Surrogate-model predictions

bixbyite In2O3 [Ia-3], substitutional Mn on the In site adjacent to P substituting for O
functional: ML-estimated HSE06
remark: shallow levels aren't counted
distance of the +1/0 level below the conduction band: 0.28 eV

HfZrO4 [Pc], complex of substitutional Be on the Hf sublattice and a N_i interstitial, an ordered alloy
functional: ML-predicted HSE06
remark: shallow levels aren't counted
+3/+1 transition level relative to the CBM (downward): 4.06 eV

monoclinic zirconium(IV) oxide [#14], complex formed by interstitial vanadium and a scandium-for-zirconium substitution
functional: ML-HSE06 hybrid DFT
remark: shallow levels aren't counted
transition level below conduction band (0/-1): 0.91 eV

wurtzite AlN [P63mc], C on N's site next to Fe on Al's site
functional: estimated HSE06
remark: shallow levels aren't counted
distance of the -1/-2 level below the conduction band: 1.14 eV